crystal	symmetry	theory	result
ZrNbAlC3	Cmm2	ML-r2SCAN	mean linear thermal expansion at 300 K 5.9 ppm/K
MgCo6Ga6	Immm	ML-r2SCAN	mean linear thermal expansion at 300 K 13.5 ppm/K
Sc8AlC4	I4/m	ML-r2SCAN, quasi-harmonic to first order	mean linear thermal expansion at 300 K by r2SCAN 7.5 10⁻⁶/K
ordered HfGe0.125Si0.875	P-1	ML-r2SCAN, quasi-harmonic to first order	mean linear thermal expansion at 300 K by r2SCAN 7.6 10⁻⁶/K